A zirconium-for-thulium substitution in TmAgSe₂ (No. 19) (in the growth regime where the defect forms most readily) was studied in ML-r2SCAN with HSE06 band edges (remark: further charges may be stable), where its formation energy with the Fermi level at midgap equals 0.9 eV.
A pair of As_Ca and Ca_As antisite defects in Ca₉As₂Se₆ (No. 162) (charge: 0) was studied in ML-r²SCAN, where its antisite pair formation energy (nearby sites) equals 6.1 eV.
Within ML-r²SCAN, Si₀.₅₃Zr₀.₄₇O₀.₉₆N₀.₆₉ glass (remark: a learned potential made the glass) is found to have an ε(0) of 15.
An aluminum-for-germanium substitution in Cu₂ZnGeS₄ (No. 121) was studied in ML-HSE06 (remark: further charges may be stable), where its (+1/0) level relative to the valence band maximum equals 0.0 eV.